Estimates for ideal, clean interfaces

Calculations on P63/mmc Hf2S(10-12) on I41/amd HfSiO4(101) with estimated r²SCAN+rVV10 (remark: this method failed a lab check: work of separation) yield a work of separation per unit area of 2.1 J/m². Calculations on PdCoO2 (01-12) (R-3m) covered by Mo3B2 (201) (P4/mbm) with estimated r²SCAN+rVV10 yield a work of separation per unit area of 3.2 J/m². Calculations on LiNbO3 (11−20) covered by Ag (001) with estimated r²SCAN+rVV10 (remark: this method failed a lab check: a work of adhesion's change between two substrates) yield an interface separation energy of 0.7 J/m². Calculations on Ti2C (110) (Fd-3m) covered by Ti3Se4 (10-10) (P63/m) with estimated r²SCAN+rVV10 yield a work of separation per unit area of 2.4 J/m². With estimated r²SCAN+rVV10, we obtain for Be (10-10) (P63/mmc) covered by NiSi (111) (Pnma) a work of separation per unit area of 3.3 J/m². Calculations on MoO3 (100) (Pnma) covered by ZrW2 (100) (Fd-3m) with estimated r²SCAN+rVV10 (remark: this method failed a lab check: work of separation) yield a work of separation per unit area of 4.2 J/m². Calculations on Ti3O (0001) (P-31c) covered by CoSi2 (111) (Fm-3m) with estimated r²SCAN+rVV10 yield a work of separation per unit area of 4.3 J/m². Calculations on AlF3 (01-12) (R-3c) covered by YbSi2 (11-21) (P6/mmm) with estimated r²SCAN+rVV10 (remark: this method failed a lab check: work of separation) yield a work of separation per unit area of 0.8 J/m². With estimated r²SCAN+rVV10, we obtain for ZnPtF6 (01-12) (R-3) covered by VIr3 (111) (Pm-3m) (remark: this method failed a lab check: work of separation) a work of separation per unit area of 1.3 J/m². With estimated r²SCAN+rVV10, we obtain for CuScS2 (11-20) (P3m1) covered by Mg (10-11) (P63/mmc) (remark: this method failed a lab check: work of separation) a work of separation per unit area of 1.1 J/m². With estimated r²SCAN+rVV10, we obtain for IrO2 (110) (P42/mnm) covered by Ca (110) (Fm-3m) a work of separation per unit area of 4.5 J/m². With estimated r²SCAN+rVV10, we obtain for Ta5Ge3 (110) (I4/mcm) covered by ZrGe (001) (Pnma) a work of separation per unit area of 3.3 J/m².